Surrogate-model predictions

compound, method, remark, work of separation W_sep [J m-2]
Mg (0001) on Bi2O3 (010) (bismite type), surrogate r²SCAN+rVV10, this method failed a lab check: a work of adhesion's change between two substrates, 0.7
NiAl (110) on CaF2 (110) (fluorite type), surrogate r²SCAN+rVV10, this method failed a lab check: a work of adhesion's change between two substrates, 0.7